Estimated by a model fitted to DFT

## BN(0001) [P6₃/mmc] on Ca₂Ge(100) [Pnma]
surrogate r2SCAN+rVV10 results
work of separation: 0.32 J/m²

## Pm-3m ThRh3(111) on P63/mmc Zr2InN(0001)
surrogate r2SCAN+rVV10 results
work of separation: 4.39 J/m²